Rough figures, taken from calculations and perturbed at random

Formula, Symmetry, System, Method, Remark, 3D migration barrier [eV]
Si, #227, "vacancy-mediated oxygen diffusion on the silicon sublattice, diamond-cubic, net charge 0, unpaired electrons: 2", approximate r2SCAN meta-GGA, "If the spin changes on the way, to 0 unpaired electrons, the barrier in r2SCAN could be as low as 1.97 eV; If the spin changes on the way, to 0 unpaired electrons, the barrier in HSE06 could be as low as 2.16 eV; In r2SCAN, in the smaller cell, this record's own spin lies at only 1.89 eV at the highest saddle of the path with 0 unpaired electrons", 2.3